Approximate values from a learned model (not first-principles results)

tetragonal Cu4BiBPb2S7 in I-4 / ML-r2SCAN / piezoelectric coefficient d33 maximized over crystal orientation 15.8 pC/N
tetragonal CaLa2Sc2O7 in I4mm / ML-r2SCAN+U and HSE06 / piezoelectric coefficient d33 maximized over crystal orientation 11.0 pC/N
SnTiCS4 in P21 / ML-r2SCAN+rVV10 and r2SCAN / piezoelectric coefficient d33 maximized over crystal orientation 7.4 pC/N
orthorhombic Ag2ScAlS4 in Pmn21 / ML-r2SCAN / piezoelectric coefficient d33 maximized over crystal orientation 10.8 pC/N
trigonal CaSnTeO6 in P312 / ML-r2SCAN / piezoelectric coefficient d33 maximized over crystal orientation 1.4 pC/N
rhombohedral MnCrHf(PO4)3 in R3c / ML-r2SCAN+U and HSE06 / piezoelectric coefficient d33 maximized over crystal orientation 1.2 pC/N
tetragonal FeGeAsO6 in P42nm / ML-r2SCAN+U and HSE06 / piezoelectric coefficient d33 maximized over crystal orientation 0.3 pC/N
Cd3SeO2 in Fdd2 / ML-r2SCAN+rVV10 and r2SCAN / piezoelectric coefficient d33 maximized over crystal orientation 14.4 pC/N